rhombohedral zirconium dichloride (0001) covered by tetragonal Pd$_4$Se (110) was studied in ML-r²SCAN+rVV10, where its dipole potential step across the interface equals 0.93 eV.